# Values estimated by a neural network for materials that may not exist (not first-principles results)

ML-HSE06 predicts that BiIn3Pd42Sb2 (Cm, monoclinic) has an estimated band gap of 0.00 eV.
ML-GW (G₀W₀@r2SCAN) gives AsGeSe (Pca2_1, orthorhombic) an estimated band gap of 2.14 eV.
ML-HSE06 predicts that CaMgRh2O5 (Cmcm) has an estimated band gap of 2.98 eV.
ML-HSE06 gives Ge2I3La4 (P-3m1, trigonal) an estimated band gap of 0.00 eV.